## K2U2O7 [P-1]
ML-r2SCAN results
conduction-band polaron binding energy: 329 meV

## CaNiO8Te2 [P-3, No. 147]
ML-r2SCAN results
me* along c: 0.49 mₑ